Machine-learning estimates, not calculations

* trigonal TiSe2(0001) deposited on cubic BeSe(110): surrogate r2SCAN+rVV10 (remark: this method failed a lab check: work of separation) W_sep 0.22 J/m2